Calculated results with some random noise added

monoclinic HfO2 [P21/c], missing oxygen atom beside barium at a hafnium site by approximate HSE06 -> 0/-1 level below the conduction band minimum 1.26 eV
bixbyite In2O3, fluorine in place of one oxygen atom next to a vacancy on the oxygen site by approximate HSE06 -> energy of the +3/+2 transition below the conduction band bottom 0.31 eV
wurtzite GaN, S_N-Sn_Ga pair by approximate HSE06 (remark: at or just beyond a band edge in HSE06) -> charge transition level (+1/0) below the conduction band minimum -0.28 eV
bixbyite Y2O3, Ca at a site normally held by Y and substitutional Si on the Y site on neighbouring sites by approximate HSE06 -> transition level below conduction band (0/-2) 1.03 eV